formula & symmetry & method & predicted band gap [eV] \\
\hline
Cs₂KTlCl₄ & P2/m & ML-HSE & 4.93 \\